Estimates for ideal, clean interfaces

{"compound": "In(101) bonded to CaSnO3(001) (orthorhombic perovskite structure)", "method": "surrogate r2SCAN+rVV10", "remark": "this method failed a lab check: a work of adhesion's change between two substrates", "interface separation energy [J m⁻²]": 1}
{"compound": "cubic SrTl(110) grown on tetragonal CsAgO(110)", "method": "surrogate r2SCAN+rVV10", "remark": "this method failed a lab check: work of separation", "work of separation per unit area [J m⁻²]": 0.8}
{"compound": "Pb(111) bonded to Hf-terminated SrHfO3(101) (orthorhombic perovskite structure)", "method": "surrogate r2SCAN+rVV10", "remark": "this method failed a lab check: a work of adhesion's change between two substrates", "interface separation energy [J m⁻²]": 0.6}
{"compound": "cubic ErMg(100) grown on cubic K(110)", "method": "surrogate r2SCAN+rVV10", "work of separation per unit area [J m⁻²]": 0.7}